Estimated by a model fitted to DFT

We ran ML-predicted HSE06 on Lu on Sn's site next to N on O's site in romarchite (SnO) and found that its binding energy (positive if they attract) (Lu_Sn(-1) + N_O(-1) + h⁺ → Lu_Sn–N_O(-1)) is 0 eV.
We ran ML-HSE06 on a F_i interstitial beside substitutional B on the Hf sublattice in hafnon, HfSiO4 and found that its energy released by the reaction B_Hf(-3) + F_i(-1) → B_Hf–F_i(-4) is -0.52 eV.
We ran ML-predicted HSE06 on an interstitial Cr atom directly beside Cd substituting for Zr in HfZrO4 (Pc) (an ordered alloy) and found that its charge-conserving binding energy for Cd_Zr(-2) + Cr_i(+2) → Cd_Zr–Cr_i(0) is 1.4 eV.
When Al on In's site next to interstitial Zn in crystalline InGaZnO4, with Ga and Zn ordered in rows is calculated with estimated HSE06, the binding energy for E_F pinned at the valence band's top is 0.69 eV.
We ran surrogate HSE06 on Hf on Si's site next to a vacancy of N in β-Si3N4 and found that its reaction energy gain for Hf_Si(0) + v_N(-1) → Hf_Si–v_N(-1) is 2.04 eV.
When a single Ca atom replacing Sr with interstitial Be as its nearest neighbour in tetragonal SrTiO3 is calculated with ML-estimated HSE06, the binding energy (positive if they attract) (Ca_Sr(0) + Be_i(+2) → Ca_Sr–Be_i(+2)) is 0.02 eV.
We ran ML-predicted HSE06 on the Cd_Ga substitutional defect adjacent to Fe on the Ga sublattice in beta-Ga2O3 (C2/m) and found that its pair binding energy (Cd_Ga(0) + Fe_Ga(+1) → Cd_Ga–Fe_Ga(+1)) is 0.4 eV.
We ran ML-predicted HSE06 on a F_Si substitution next to germanium replacing a silicon atom in c-Si and found that its reaction energy gain for F_Si(-1) + Ge_Si(0) → F_Si–Ge_Si(-1) is 0.47 eV.
We ran ML-HSE06 on a complex of Sb at a site normally held by Ge and one Se atom in place of a host O atom at nearest-neighbour separation in rutile GeO2 and found that its binding energy when E_F lies at the valence band's top is -1.22 eV.
We ran ML-HSE06 on Ba substituting for Hf adjacent to a single Re atom replacing Hf in monoclinic HfO2 and found that its binding energy (positive if they attract) (Ba_Hf(-2) + Re_Hf(+3) → Ba_Hf–Re_Hf(+1)) is 1.8 eV.
When the nearest-neighbour pair of the Cr_i defect and an extra Li atom between lattice sites in alpha-quartz SiO2 (P3221) is calculated with ML-HSE06, the stabilization energy of the pair in Cr_i(+1) + Li_i(+1) → Cr_i–Li_i(+2) is -0.99 eV.
We ran surrogate HSE06 on an extra Be atom between lattice sites and B substituting for Ga on neighbouring sites in zinc-blende GaAs (F-43m) and found that its binding energy with pair and constituents neutral is 0.67 eV.